formula & symmetry & method & density [g/cm3] \\
\hline
NbZn2Si2GeRuW2 & R-3m & ML-r²SCAN & 10.3 \\